Source of all values: a machine-learned model estimating the named method's output, not calculations or measurements. Some random noise has been added.

Here the interface segregation energy (lowest-energy interface site minus semiconductor bulk site) for a single Co interstitial at the Nb3Ge (A15)/SiGe(110) interface (remark: an idealized interface) is given by estimated r2SCAN as about -1.8 eV.
Estimated bulk-to-interface transfer energy (dopant energy at the best interface site minus that in the semiconductor) for the Al interstitial at the plane of contact between Pt5Ga3 (relaxed from COD 1523253) and Si(001) (remark: an idealized interface) (estimated r2SCAN): -2.58 eV.
With the estimated r2SCAN functional, the interfacial dopant segregation energy for one Sc atom in an interstitial position at an interface site in the TiAl/Si(001) stack (remark: an idealized interface) works out to -3.22 eV.
Modelling CuAu(101) on Co2Si-type Ni2Si(210) with a sheet density of 8.1e14 P atoms per cm² trapped beneath the film (remark: this method has passed no lab check, and failed one on pairs that react) with estimated r2SCAN+rVV10, one finds that the film-substrate work of separation (including relaxation, with the impurity remaining on the surface where it is more stable) is 1.9 J/m².
Modelling Pt(001) deposited over a sheet density of 7.2e14 S atoms per cm² on monoclinic tungsten trioxide-type WO3(010) (remark: this method failed a lab check: a work of adhesion's change between two substrates) with estimated r2SCAN+rVV10, one finds that the relaxed work of adhesion is about 0.4 J/m2.
Here the defect binding energy (pair and separate parts all uncharged, positive means bound) for the nearest-neighbour configuration of interstitial N and the Zr-on-B substitution in BAs is given by estimated HSE06 as 2.59 eV.
